Surrogate-model predictions

Crystal & Space group & Case & Method & Result \\
\hline
2H-WS2 & - & rhenium on the tungsten site paired with a fluorine atom at an interstitial site & estimated HSE06 & binding energy (positive if they attract) (Re_W(0) + F_i(-1) → Re_W–F_i(-1)) -0.01 eV \\
low quartz (SiO2) & - & magnesium replacing a silicon atom next to substitutional yttrium on the silicon sublattice & ML-HSE06 & binding energy (positive if they attract) (Mg_Si(-2) + Y_Si(-1) → Mg_Si–Y_Si(-3)) -1.79 eV \\
β-Ga2O3 & - & C_O-Cl_i pair & ML-predicted HSE06 & binding energy (positive if they attract) (C_O(0) + Cl_i(0) → C_O–Cl_i(0)) 1.01 eV \\
3C-SiC & - & single Mg atom replacing Si in the first coordination shell of B occupying one Si site & surrogate HSE06 & neutral binding energy 0.83 eV \\
c-In2O3 & - & complex of silver at an indium site and interstitial lithium & ML-predicted HSE06 & energy released by the reaction Ag_In(0) + Li_i(+1) → Ag_In–Li_i(+1) 0.36 eV \\
θ-Al2O3 & - & Ga substituting for Al and Sn occupying one Al site on neighbouring sites & ML-estimated HSE06 & binding energy (positive if they attract) (between neutral defects) -0.01 eV \\
HfZrO4 & Pc & complex of a Se_O substitution and an extra, interstitial Co atom, an ordered alloy & surrogate HSE06 & binding energy (positive if they attract) (between neutral defects) 0.41 eV \\
wurtzite GaN & - & first-neighbour pair formed by the Be-on-Ga substitution and Y occupying one Ga site & ML-estimated HSE06 & binding energy of the neutral pair 0.36 eV \\
m-HfO2 & - & sulfur at an oxygen site paired with an iron interstitial & estimated HSE06 & complex binding energy with E_F at mid-gap 0.38 eV \\
ZrSiO4 & I41/amd & Sr_Zr-K_i complex & estimated HSE06 & fixed-charge binding energy (q = -1) 1 eV \\
wurtzite AlN & - & Cl on N's site next to Ti on Al's site & ML-HSE06 & neutral complex dissociation energy 1.46 eV \\
monoclinic ZrO2 & P21/c & F_i-O_i pair & surrogate HSE06 & complex binding energy, F_i(-1) + O_i(0) → F_i–O_i(-1) 0.32 eV \\
diamond cubic Si & Fd-3m & S substituting for Si paired with an extra, interstitial Ni atom & surrogate HSE06 & complex binding energy for total charge +2 0.05 eV \\
diamond (C) & - & nearest-neighbor pair of a F interstitial and Sn on the C site & surrogate HSE06 & energy released by the reaction Sn_C(0) + F_i(-1) → Sn_C–F_i(-1) 0.04 eV \\
zinc-blende GaAs & - & Y at a site normally held by Ga adjacent to the H_i defect & estimated HSE06 & association energy for Y_Ga(0) + H_i(-1) → Y_Ga–H_i(-1) 0.36 eV \\
β-Si3N4 & P63/m & nearest-neighbour pair of Ga on the Si sublattice and a single P atom replacing Si & ML-predicted HSE06 & stabilization energy of the pair in Ga_Si(-1) + P_Si(+1) → Ga_Si–P_Si(0) 0.75 eV \\
crystalline InGaZnO4, with Ga and Zn ordered in rows & - & complex of a vacant In site and Ba substituting for Zn at nearest-neighbour separation & ML-predicted HSE06 & binding energy evaluated at the valence band's top 1.69 eV \\
zinc-blende InP & F-43m & Sn-on-In substitution next to Ga substituting for In & ML-HSE06 & energy gain upon Ga_In(0) + Sn_In(+1) → Ga_In–Sn_In(+1) 0 eV \\